Estimates from a network trained on simulations.

W (Im-3m), dilute Ga solute by ML-r2SCAN meta-GGA -> solution energy referenced to the solute's elemental chemical potential 0.75 eV
La3ThC4 (Pm-3m), (310) surface by ML-r2SCAN meta-GGA -> surface energy 0.72 J/m²
Ba2F5 (Ibam) by ML-r2SCAN meta-GGA -> incompressibility 61 GPa
orthorhombic Mo2K2Se7 (Pnnm) by ML-HSE06 hybrid DFT -> high-frequency dielectric constant 7.19
Mo(110)/phosphorene monolayer contact by ML-r2SCAN+rVV10 with HSE06 band edges (remark: this method failed a lab check) -> Schottky barrier height for electrons 0.61 eV
hexagonal PdMgTi4 (P-6m2) by ML-r2SCAN meta-GGA -> modulus of elasticity in shear 47.7 GPa
hexagonal ordered Hf0.75Zr0.125Ti0.125 (P-6m2) by ML-DFT (PBEsol) -> estimated energy band gap 0.00 eV
Pd (C2/m), dilute Te solute by ML-r2SCAN+rVV10 -> solution energy referenced to the solute's elemental chemical potential -0.85 eV
VIr3 deposited on GaN(000-1) by ML-r2SCAN meta-GGA -> interfacial energy 1.96 J/m²
CuInSeS (Cc), Cl on Se's site by ML-r2SCAN with HSE06 band edges (remark: further charges may be stable) -> (+1/0) CTL above the VBM 0.98 eV
trigonal CaSr8Sc3 (P-31m) by ML-r2SCAN meta-GGA -> incompressibility 15.9 GPa
amorphous TiOxNy (N/(N+O) = 0.46) by ML-r2SCAN+rVV10 (remark: a learned potential made the glass) -> E 160 GPa
F-43m InAs(111)A on P63/mmc Ti3Al(0001) by ML-r2SCAN+rVV10 (remark: this method failed a lab check) -> work of separation 2.64 J/m²
hexagonal PbMgDy (P63mc) by ML-HSE06 hybrid DFT (remark: 4f levels left out) -> estimated energy band gap 0.00 eV
orthorhombic ZrTeCl (Pmmn) by ML-rev-vdW-DF2 -> estimated energy band gap 0.00 eV
amorphous Se8Te47Y45 by ML-r2SCAN+rVV10 (remark: a learned potential made the glass) -> gravimetric density 5.44 g/cm³
AgCoInF6 (P-31c) by ML-r2SCAN+U and HSE06 -> static dielectric constant 5.98
MgAl2GeN4 (P4/mmm), (001) surface, from the bulk band edges by ML-r2SCAN meta-GGA -> valence band maximum below the vacuum level 4.52 eV
triclinic Ga6ScY16GdO36 (P-1) by ML-HSE06 hybrid DFT -> high-frequency dielectric constant 3.73
(100) orthorhombic HgLa2O4 surface (Pnma) by ML-r2SCAN meta-GGA -> valence band maximum below the vacuum level 5.04 eV
FeCoO2F2 (Pbam) by ML-r2SCAN+U -> incompressibility 156 GPa
(100) monoclinic Al9Ru2 surface (P21/c) by ML-r2SCAN meta-GGA -> workfunction 4.21 eV
(40-1) monoclinic InYI4 surface (C2/m) by ML-r2SCAN+rVV10 -> valence band maximum below the vacuum level 5.52 eV
cubic NiFeNb6 (Pm-3) by ML-r2SCAN meta-GGA -> bare plasma frequency ωpl 2.95 eV
(102) orthorhombic Zr2MgBa2Si6O19 surface (P21212), from the bulk band edges by ML-HSE06 hybrid DFT -> valence band maximum below the vacuum level 8.15 eV
amorphous Ge14S16Te55Ti15 by ML-r2SCAN meta-GGA (remark: a learned potential made the glass) -> low-frequency dielectric constant 24.3
Au host with I solute at T = 800 K by ML-r2SCAN meta-GGA -> ΔG_seg (bulk → GB) -0.66 eV
tetragonal PuCe3Ba4S12 (P42/m) by ML-r2SCAN+rVV10 -> hole effective mass 2.16 m_0
ZrO2 with a crystalline AuRu metal gate by ML-r2SCAN meta-GGA (remark: a learned potential made the glass) -> unrelaxed interfacial separation energy per unit area 1.13 J/m²
amorphous As24Si20Te56 by ML-r2SCAN+D3 (remark: a learned potential made the glass) -> estimated energy gap excluding band tails 1.21 eV
Na7TaO6 (R3), neutral Na vacancy, Na-rich by ML-r2SCAN meta-GGA -> energy of formation 2.67 eV
(213) tetragonal GaCuPd2 surface (I4/mmm) by ML-DFT (PBEsol) -> surface energy 1.72 J/m²